Machine-learning estimates, not calculations

With estimated HSE06 hybrid DFT, we obtain for substitutional As on the Ga site neighboring substitutional Ca on the Ga site in alpha-gallium(III) nitride (remark: shallow levels aren't counted) a (+1/-1) thermodynamic transition level above the valence band edge of 2.94 eV. With estimated HSE06 hybrid DFT, we obtain for Ca diffusing interstitially in zircon-type ZrSiO4 [I41/amd] (charge state +2) a migration barrier of 0.31 eV.